Approximate values from a learned model for real and hypothetical materials:

Q: What does ML-r²SCAN give for Mg and Pb on each other's sites in LaGeMgPb (F-43m) (charge: 0)?
A: The ΔE for site exchange of a nearby atom pair is 0.41 eV.

Q: What does ML-r²SCAN give for a pair of Hf_Ge and Ge_Hf antisite defects in Sr6Hf4Zn2Ge3O22 (Pmc2_1) (charge: 0)?
A: The ΔE for site exchange of a nearby atom pair is 0.66 eV.

Q: What does ML-r²SCAN give for a pair of Bi_Mo and Mo_Bi antisite defects in Mo3Bi (C2/m) (charge: 0)?
A: The ΔE for site exchange of a nearby atom pair is 2.99 eV.

Q: What does ML-r2SCAN+U give for a pair of O_Ti and Ti_O antisite defects in Ti16O31 (Cm) (charge: 0)?
A: The ΔE for site exchange of a nearby atom pair is 5.59 eV.

Task: estimate the ML-r²SCAN result for a pair of Fe_Ga and Ga_Fe antisite defects in FeGa3 (Immm) (charge: 0).
Answer: ΔE for site exchange of a nearby atom pair 1.85 eV

Task: estimate the ML-r²SCAN result for a pair of B_Ni and Ni_B antisite defects in CaNiBN (P4/nmm) (charge: 0).
Answer: ΔE for site exchange of a nearby atom pair 3.21 eV

Task: estimate the ML-r²SCAN result for a pair of Zn_Ga and Ga_Zn antisite defects in ZnGa4O7 (C2/c) (charge: 0).
Answer: ΔE for site exchange of a nearby atom pair 0.93 eV

Q: What does ML-r²SCAN give for a pair of P_Zn and Zn_P antisite defects in Zn3P (Pnma) (charge: 0)?
A: The ΔE for site exchange of a nearby atom pair is 1.78 eV.

Task: estimate the ML-r²SCAN result for a pair of Fe_Na and Na_Fe antisite defects in NaFe3O5 (Pnnm) (charge: 0).
Answer: ΔE for site exchange of a nearby atom pair 1.99 eV

Task: estimate the ML-r²SCAN result for a pair of C_Ni and Ni_C antisite defects in La2NiAgC (P4/mmm) (charge: 0).
Answer: ΔE for site exchange of a nearby atom pair 2.27 eV

Q: What does ML-r2SCAN+rVV10 give for N and O on each other's sites in Ge14H28Ga3N6O20P4 (P-1) (charge: 0)?
A: The ΔE for site exchange of a nearby atom pair is 0.18 eV.

Q: What does ML-r²SCAN give for Ge and Cu on each other's sites in Cu2Ge (Pnma) (charge: 0)?
A: The ΔE for site exchange of a nearby atom pair is 1.10 eV.

Q: What does ML-r²SCAN give for Lu and Y on each other's sites in LuYO3 (Ibca) (charge: 0)?
A: The ΔE for site exchange of a nearby atom pair is 0.03 eV.

Task: estimate the ML-r²SCAN result for a pair of P_Hf and Hf_P antisite defects in HfP2 (I4/mcm) (charge: 0).
Answer: ΔE for site exchange of a nearby atom pair 4.86 eV

Task: estimate the ML-r²SCAN result for a pair of Sr_Am and Am_Sr antisite defects in Rb4SrAm4V4O20 (P-4m2) (charge: 0).
Answer: ΔE for site exchange of a nearby atom pair 1.22 eV

Q: What does ML-r²SCAN give for a pair of N_S and S_N antisite defects in sodalite-type Mg4P6SN12 (charge: 0)?
A: The ΔE for site exchange of a nearby atom pair is 4.57 eV.

Task: estimate the ML-r²SCAN result for a pair of In_Rh and Rh_In antisite defects in ScRh5In4 (C2/m) (charge: 0).
Answer: ΔE for site exchange of a nearby atom pair 2.06 eV

Q: What does ML-r²SCAN give for a pair of Se_Nd and Nd_Se antisite defects in NdCrOSeS (C2/m) (charge: 0)?
A: The ΔE for site exchange of a nearby atom pair is 7.61 eV.

Q: What does ML-r²SCAN give for Co and Ru on each other's sites in Ca2CoRu3B4 (P-4m2) (charge: 0)?
A: The ΔE for site exchange of a nearby atom pair is -0.29 eV.

Q: What does ML-r²SCAN give for a pair of Ga_Te and Te_Ga antisite defects in Ga2Te3 (Cc) (charge: 0)?
A: The ΔE for site exchange of a nearby atom pair is 2.96 eV.

Task: estimate the ML-r²SCAN result for As and Sb on each other's sites in Ga2SbAsSe2 (Pbam) (charge: 0).
Answer: ΔE for site exchange of a nearby atom pair 0.17 eV

Q: What does ML-r2SCAN+rVV10 give for a pair of As_Hg and Hg_As antisite defects in CuHgAs2 (I-42d) (charge: 0)?
A: The ΔE for site exchange of a nearby atom pair is 0.92 eV.

Task: estimate the ML-r²SCAN result for a pair of B_Mn and Mn_B antisite defects in MnCoB (Pmma) (charge: 0).
Answer: ΔE for site exchange of a nearby atom pair 3.74 eV

Task: estimate the ML-r²SCAN result for a pair of Pr_Y and Y_Pr antisite defects in PrY3Lu3Ga9O24 (C2) (charge: 0).
Answer: ΔE for site exchange of a nearby atom pair -0.05 eV

Task: estimate the ML-r2SCAN+rVV10 result for a pair of As_Te and Te_As antisite defects in GeAsTe3 (P-31m) (charge: 0).
Answer: ΔE for site exchange of a nearby atom pair 0.53 eV

Q: What does ML-r²SCAN give for a pair of Mo_Te and Te_Mo antisite defects in Chevrel-phase Mo3Te4 (charge: 0)?
A: The ΔE for site exchange of a nearby atom pair is 4.89 eV.

Task: estimate the ML-r²SCAN result for a pair of Fe_Ta and Ta_Fe antisite defects in FeTa3S6 (P6_322) (charge: 0).
Answer: ΔE for site exchange of a nearby atom pair 1.92 eV

Q: What does ML-r²SCAN give for a pair of Au_Ir and Ir_Au antisite defects in FeAu3Ir2 (Cmm2) (charge: 0)?
A: The ΔE for site exchange of a nearby atom pair is -0.01 eV.

Task: estimate the ML-r²SCAN result for a pair of Hf_Zr and Zr_Hf antisite defects in HfZrMnRu (F-43m) (charge: 0).
Answer: ΔE for site exchange of a nearby atom pair -0.13 eV

Task: estimate the ML-r²SCAN result for Co and Ge on each other's sites in CoGe (C2/m) (charge: 0).
Answer: ΔE for site exchange of a nearby atom pair 1.96 eV

Task: estimate the ML-r²SCAN result for a pair of Y_Zn and Zn_Y antisite defects in NdY3Zn4P4O4 (C2/m) (charge: 0).
Answer: ΔE for site exchange of a nearby atom pair 3.87 eV

Q: What does ML-r²SCAN give for Al and Ga on each other's sites in Ga7AlAs8 (F-43m) (charge: 0)?
A: The ΔE for site exchange of a nearby atom pair is -0.05 eV.